* 1L-BiOBr/Pt (100) interface: ML-r²SCAN+rVV10 ideal work of separation (unrelaxed) 0.7 J m-2
* 1L-MoSe2/ZrSiS interface: ML-r²SCAN+rVV10 ideal work of separation (unrelaxed) 0.3 J m-2
* monolayer GaTe on Ti(11-20): ML-r²SCAN+rVV10 ideal work of separation (unrelaxed) 4.6 J m-2
* 1L-ZrNCl/VN (100) interface: ML-r²SCAN+rVV10 ideal work of separation (unrelaxed) 0.5 J m-2
* 1L-MoSSe (S side down)/WSi2 (110) interface: ML-r²SCAN+rVV10 ideal work of separation (unrelaxed) 1.1 J m-2
* 1L-Sb2Te3/MoSi2 (110) interface: ML-r²SCAN+rVV10 ideal work of separation (unrelaxed) 1.2 J m-2
* 1L-GaSe/Ag (110) interface: ML-r²SCAN+rVV10 ideal work of separation (unrelaxed) 0.5 J m-2
* 1L-HfSe2/Al (100) interface: ML-r²SCAN+rVV10 ideal work of separation (unrelaxed) 0.4 J m-2
* 1L-α-In2Se3 (octahedral In down)/Pd (100) interface: ML-r²SCAN+rVV10 ideal work of separation (unrelaxed) 2.1 J m-2
* 1L-InSe/Ir (110) interface: ML-r²SCAN+rVV10 ideal work of separation (unrelaxed) 2.1 J m-2
* 1L-InSe/Fe (110) interface: ML-r²SCAN+rVV10 ideal work of separation (unrelaxed) 2.3 J m-2
* 1L-ZrNCl/IrTe2 interface: ML-r²SCAN+rVV10 ideal work of separation (unrelaxed) 0.2 J m-2
* 1L-BiOBr/Ti2CCl2 interface: ML-r²SCAN+rVV10 ideal work of separation (unrelaxed) 0.2 J m-2
* monolayer MoSSe (S side down) on Au(100): ML-r²SCAN+rVV10 ideal work of separation (unrelaxed) 0.8 J m-2
* 1L-arsenene/Ir (110) interface: ML-r²SCAN+rVV10 ideal work of separation (unrelaxed) 3.4 J m-2
* monolayer phosphorene on PdBi2: ML-r²SCAN+rVV10 ideal work of separation (unrelaxed) 0.4 J m-2